Estimated by a model fitted to DFT

formula & space group & system & theory & remark & result \\
\hline
h-boron nitride & - & hafnium-magnesium pair (Hf$_{\mathrm{B}}$–Mg$_{\mathrm{B}}$) & ML-estimated DFT-HSE06 & - & binding energy (Hf$_{\mathrm{B}}^{0}$ + Mg$_{\mathrm{B}}^{-1}$ → (Hf$_{\mathrm{B}}$–Mg$_{\mathrm{B}}$)$^{-1}$, positive means attraction) 0.96 eV \\
cubic zinc monoselenide & - & niobium-sulfur pair (Nb$_{\mathrm{Zn}}$–S$_{\mathrm{Se}}$) & ML-DFT-HSE06 & - & binding energy (neutral pair from neutral constituents, positive means attraction) 0.22 eV \\
HfO2 & Pca21 & W on Hf's site next to a vacancy of O & ML-estimated DFT-HSE06 & - & binding energy (W$_{\mathrm{Hf}}^{0}$ + V$_{\mathrm{O}}^{+1}$ → (W$_{\mathrm{Hf}}$–V$_{\mathrm{O}}$)$^{+1}$, positive means attraction) 0.71 eV \\
α-aluminum(III) oxide & - & carbon-tin pair (C$_{\mathrm{Al}}$–Sn$_{\mathrm{Al}}$) & ML-DFT-HSE06 & - & binding energy (C$_{\mathrm{Al}}^{-1}$ + Sn$_{\mathrm{Al}}^{+1}$ → (C$_{\mathrm{Al}}$–Sn$_{\mathrm{Al}}$)$^{0}$, positive means attraction) 1.34 eV \\
elemental silicon-I & - & cobalt-cobalt pair (Co$_{\mathrm{i}}$–Co$_{\mathrm{i}}$) & surrogate DFT-HSE06 & shallow levels aren't counted & charge-state transition level (+2/+1) referenced to the VBM 0.64 eV \\
wurtzite zinc monoxide & P6$_{3}$mc & copper-potassium pair (Cu$_{\mathrm{Zn}}$–K$_{\mathrm{i}}$) & estimated DFT-HSE06 & - & binding energy (neutral pair from neutral constituents, positive means attraction) 0.87 eV \\
bulk 2H-tungsten(IV) selenide & - & vanadium interstitial migration, charge state +1 & ML-DFT-r2SCAN & - & migration barrier 1.27 eV \\
sinoite (disilicon dinitride oxide) & - & selenium-vacancy pair (Se$_{\mathrm{N}}$–V$_{\mathrm{N}}$) & estimated DFT-HSE06 & - & binding energy (Se$_{\mathrm{N}}^{-1}$ + V$_{\mathrm{N}}^{-1}$ → (Se$_{\mathrm{N}}$–V$_{\mathrm{N}}$)$^{-2}$, positive means attraction) 0.74 eV \\
c-diindium trioxide & - & selenium-copper pair (Se$_{\mathrm{O}}$–Cu$_{\mathrm{i}}$) & ML-DFT-HSE06 & - & binding energy (Se$_{\mathrm{O}}^{+4}$ + Cu$_{\mathrm{i}}^{+2}$ → (Se$_{\mathrm{O}}$–Cu$_{\mathrm{i}}$)$^{+6}$, positive means attraction) -2.12 eV \\
cubic Y2O3 & Ia-3 & B on Y's site next to interstitial Li & surrogate DFT-HSE06 & - & binding energy (B$_{\mathrm{Y}}^{+1}$ + Li$_{\mathrm{i}}^{+1}$ → (B$_{\mathrm{Y}}$–Li$_{\mathrm{i}}$)$^{+2}$, positive means attraction) 0.58 eV \\
rhombohedral lanthanum aluminium oxide & - & beryllium-oxygen pair (Be$_{\mathrm{i}}$–O$_{\mathrm{i}}$) & ML-DFT-HSE06 & shallow levels aren't counted & charge-state transition level (+2/0) referenced to the VBM 2.57 eV \\
alpha-quartz silicon(IV) oxide & - & barium-oxygen pair (Ba$_{\mathrm{Si}}$–O$_{\mathrm{i}}$) & ML-DFT-HSE06 & - & binding energy (Ba$_{\mathrm{Si}}^{0}$ + O$_{\mathrm{i}}^{0}$ → (Ba$_{\mathrm{Si}}$–O$_{\mathrm{i}}$)$^{0}$, positive means attraction) 2.65 eV \\
2H-moly disulfide & - & aluminum-titanium pair (Al$_{\mathrm{Mo}}$–Ti$_{\mathrm{Mo}}$) & ML-estimated DFT-HSE06 & - & binding energy (Fermi level at the conduction band minimum, positive means attraction) -1.66 eV \\
monoclinic ordered Hf$_{0.5}$Zr$_{0.5}$O$_{2}$ & Pc & gallium-fluorine pair (Ga$_{\mathrm{O}}$–F$_{\mathrm{i}}$), ordered alloy phase & ML-estimated DFT-HSE06 & - & binding energy (Ga$_{\mathrm{O}}^{0}$ + F$_{\mathrm{i}}^{-1}$ → (Ga$_{\mathrm{O}}$–F$_{\mathrm{i}}$)$^{-1}$, positive means attraction) 0.96 eV \\
wurtzite GaN & P63mc & Ca on Ga's site next to Si on N's site & ML-DFT-HSE06 & shallow levels aren't counted & charge-state transition level (−1/−2) referenced to the VBM 2.41 eV \\
3C-carborundum & F-43m & nitrogen-zinc pair (N$_{\mathrm{C}}$–Zn$_{\mathrm{C}}$) & ML-predicted DFT-HSE06 & shallow levels aren't counted & charge-state transition level (0/−1) under the CBM 1.04 eV \\